Throughout this document, values are a machine-learned model's estimates of what the named functional would produce, not calculations or measurements. Some random noise has been added.

For an extra Zn atom between lattice sites at the buried interface of IrSi-covered Si(110) (remark: an idealized interface), the segregation energy (negative when the best interface site is more stable than a site inside the semiconductor) expected from ML-predicted r2SCAN is -1.9 eV.
The energy of segregation (dopant at the optimal interface site minus dopant in the semiconductor) obtained with ML-predicted r2SCAN for the Li_i defect at the Si(110) face beneath a layer of NbGe2 (CrSi2 type) (remark: an idealized interface) is about -0.9 eV.
Note that the ML-predicted r2SCAN segregation energy (dopant energy at the best interface site minus that inside the semiconductor) for a single O interstitial at the interface between Sc5Sn3 and Si(001) (remark: an idealized interface) is about -0.9 eV.
ML-predicted r2SCAN | one S atom in place of a host Si atom at the boundary between SiGe(110) and a film of Zn (remark: an idealized interface) | segregation energy per dopant atom | about -2.2 eV
The ML-predicted r2SCAN bulk-to-interface segregation energy for As occupying one Si site at an interface site in the YNi/Si(001) stack (remark: an idealized interface) is -1.1 eV.
Going by ML-predicted r2SCAN, the interfacial segregation energy for the amorphous Ti0.6Zn0.4O1.6/SiGe(001) interface with a single Bi atom replacing Si (remark: an idealized interface; a learned potential made the glass) should be -0.6 eV.
As for Se at a site normally held by Si at the buried interface of Hf2Ga3-covered Si(110) (remark: an idealized interface), the segregation energy per atom (most stable interface position minus a position inside the semiconductor) with ML-predicted r2SCAN comes out at about -3.3 eV.
For the interfacial segregation energy (energy at the preferred interface site, taking the semiconductor interior as zero) for Ge occupying one Si site at the plane of contact between amorphous Y0.8Al0.2O1.5 and Si(001) (remark: an idealized interface; a learned potential made the glass), the ML-predicted r2SCAN value is 0.2 eV.
